Approximate values from a learned model for real and hypothetical materials

ML-r2SCAN on a learned potential's paths gives vacancy-mediated B self-diffusion in TaNi12GeB6 (space group Pnma) (path: the easiest) a migration energy ΔE_m of 1.86 eV.
ML-DFT (r2SCAN) gives CdMnGeO4 (space group P4_122) (remark: without LO-TO splitting) a highest Γ-point phonon frequency of 692 1/cm.